Learned estimates of DFT results for real and hypothetical materials (not first-principles results):

According to ML-r2SCAN, neutral V_Ge in ordered Mg0.6Zn0.4Ge3O4 (space group P-1, No. 2) (Ge-rich) has an E_f of 1.25 eV.